Surrogate-model predictions

{"formula": "Pm-3m TmAu(110) on F-43m GaAs(110)", "xc": "estimated r²SCAN+rVV10", "remark": "this method failed a lab check: work of separation", "work of separation [J m⁻²]": 1.7}
{"formula": "PrMg(100) (Pm-3m)/TiTe2(0001) (P-3m1)", "xc": "estimated r²SCAN+rVV10", "work of separation [J m⁻²]": 1.6}
{"formula": "Pd(111) (Fm-3m)/Ag2GeO3(001) (P212121)", "xc": "estimated r²SCAN+rVV10", "remark": "this method failed a lab check: work of separation", "work of separation [J m⁻²]": 2}
{"formula": "CoAl(100) (Pm-3m)/Ni3Sn4(100) (C2/m)", "xc": "estimated r²SCAN+rVV10", "work of separation [J m⁻²]": 4.1}